Rough figures, taken from calculations and perturbed at random

With approximate HSE06, we obtain for a complex of Mg on the Al site and a vacancy on the N site in wurtzite AlN a ε(-1/-2) − E_V of 5.06 eV. Calculations on a vacancy left by a missing Ge atom directly beside Si occupying one Ge site in germanium with approximate HSE06 (remark: Si_Ge–v_Ge(-4) is lower with its parts further apart; at or just beyond a band edge in HSE06) yield a -3/-4 charge-state transition energy above the VBM of 1.09 eV. Calculations on a vanadium atom occupying a silicon lattice site neighboring a silicon-on-carbon antisite in 4H-SiC with approximate HSE06 hybrid DFT yield a trap level E_t − E_v (0/−) of 2.3 eV. With approximate HSE06, we obtain for Ca in place of one Ga atom paired with substitutional Mn on the Ga sublattice in wurtzite GaN a transition level above valence band (-1/-2) of 2.24 eV. Calculations on C on the O site paired with Ti in place of one Ga atom in monoclinic Ga2O3 with approximate HSE06 (remark: the host may rearrange around C_O–Ti_Ga(+5); C_O–Ti_Ga(+5) may not be converged) yield a +5/+3 level, VBM-referenced of 1.45 eV. With approximate HSE06, we obtain for the nearest-neighbour pair of a single Sr atom replacing La and substitutional N on the O site in A-La2O3 a thermodynamic -1/-2 level above the valence band of 2.86 eV. Calculations on a complex of Y at a Zr site and Y replacing a Zr atom in ZrSiO4 in I41/amd with approximate HSE06 yield a thermodynamic charge transition level (0/-1) from the valence band of 0.56 eV. With approximate HSE06, we obtain for the C_Si-F_O pair in alpha-quartz SiO2 a +1/0 charge-state transition energy above the VBM of 5.43 eV. Calculations on the nearest-neighbour configuration of the F_O substitutional defect and a vacancy left by a missing O atom in α-Al2O3 with approximate HSE06 yield a position of the +1/0 level above the VBM of 6.56 eV. With approximate HSE06, we obtain for the Sc_Hf-Ta_Hf complex in polar orthorhombic HfO2 (remark: some electrons of Sc_Hf–Ta_Hf(-4) may be the host's own; some electrons of Sc_Hf–Ta_Hf(-5) may be the host's own; Sc_Hf–Ta_Hf(-5) may not be converged) a ε(-4/-5) − E_V of 5.8 eV. With approximate HSE06, we obtain for a nearest-neighbor pair of an O vacancy and Ta at a Zr site in monoclinic ZrO2 a ε(+2/+1) − E_V of 3.72 eV. With approximate HSE06, we obtain for the N_O substitutional defect adjacent to the Ga_Mg substitutional defect in rock-salt MgO (remark: Ga_Mg–N_O(+4) may not be converged) a transition level for +4/+2 relative to the VBM of -0.18 eV. With approximate HSE06, we obtain for Hf on Y's site next to a vacancy of O in cubic Y2O3 a thermodynamic -1/-2 level above the valence band of 5.71 eV. With approximate HSE06, we obtain for the C_Si-P_Ge pair in zinc-blende SiGe in F-43m (an ordered alloy) (remark: C_Si–P_Ge(0) can rearrange into a lower defect; C_Si–P_Ge(-1) can rearrange into a lower defect) a transition level above valence band (0/-1) of 0.96 eV. With approximate HSE06, we obtain for a complex of substitutional C on the Si sublattice and O substituting for N in β-Si3N4 (remark: some electrons of C_Si–O_N(-3) may be the host's own; C_Si–O_N(-7) can rearrange into a lower defect; the host may rearrange around C_Si–O_N(-7); C_Si–O_N(-7) may not be converged; some electrons of C_Si–O_N(-7) may be the host's own) a transition level above valence band (-3/-7) of 5.18 eV. Calculations on the Be_B-Mg_B complex in bulk hexagonal BN with approximate HSE06 (remark: Be_B–Mg_B(0) has rearranged away from the named sites; Be_B–Mg_B(-1) has rearranged away from the named sites) yield a ε(0/-1) − E_V of 1.87 eV. With approximate HSE06, we obtain for a complex of an empty Zr lattice site and substitutional W on the Hf site at nearest-neighbour separation in Hf0.5Zr0.5O2 in hafnia's polar orthorhombic form, with Hf and Zr in alternate (001) planes (remark: the host may rearrange around W_Hf–v_Zr(+1); a level of W_Hf–v_Zr may be missing) a ε(+1/0) − E_V of 1.02 eV. With approximate HSE06, we obtain for the V_C defect adjacent to the S-on-C substitution in cubic diamond (C) (remark: at or just beyond a band edge in HSE06) a transition level for +1/0 relative to the VBM of 0.17 eV. With approximate HSE06, we obtain for a single O atom replacing As paired with the Te_As substitutional defect at nearest-neighbour distance in zinc-blende AlAs (remark: the host may rearrange around O_As–Te_As(0)) a ε(+2/0) − E_V of 0.71 eV. Calculations on N in place of one O atom in rhombohedral LaAlO3 with approximate HSE06 yield a E(+4/+3) − E_VBM of 0.09 eV. With approximate HSE06, we obtain for Al on Zn's site next to Cl on S's site in zinc-blende ZnS in F-43m (remark: Al_Zn–Cl_S(+2) is lower with its parts further apart; the host may rearrange around Al_Zn–Cl_S(0)) a transition level above valence band (+2/0) of 3.17 eV. With approximate HSE06, we obtain for interstitial H paired with a single Ag atom replacing Zn at nearest-neighbour distance in wurtzite ZnO a (+1/0) level measured from the valence band maximum of 0.51 eV. With approximate HSE06, we obtain for the first-neighbour pair formed by the Ga vacancy and the V_As defect in zinc-blende GaAs in F-43m a transition level above valence band (+1/0) of -0.13 eV. With approximate HSE06, we obtain for the B-on-Si substitution and one Al atom in place of a host Si atom side by side in hafnon, HfSiO4 (remark: Al_Si–B_Si can rearrange into a lower defect) a E(0/-1) − E_VBM of 1.21 eV. Calculations on the C interstitial as a nearest neighbour of the Bi-on-Si substitution in diamond cubic Si in Fd-3m with approximate HSE06 (remark: at or just beyond a band edge in HSE06) yield a +2/+1 level relative to the VBM of -0.23 eV. Calculations on Mg substituting for Sc immediately neighbouring N occupying one O site in bixbyite Sc2O3 with approximate HSE06 yield a +1/0 ionization level above the VBM of 2.95 eV. With approximate HSE06, we obtain for Cl on S's site next to Cl on S's site in bulk 2H-WS2 a transition level above valence band (0/-1) of 1.53 eV. Calculations on Cd at a site normally held by In with a vacancy left by a missing In atom as its nearest neighbour in zinc-blende InP with approximate HSE06 (remark: Cd_In–v_In can rearrange into a lower defect; at or just beyond a band edge in HSE06) yield a -3/-4 charge-state transition energy above the VBM of 1.33 eV. Calculations on a complex of a single Si atom replacing Ge and a single O vacancy at nearest-neighbour separation in alpha-quartz GeO2 in P3121 with approximate HSE06 (remark: Si_Ge–v_O(+2) may not be converged) yield a E(+2/0) − E_VBM of 3.18 eV.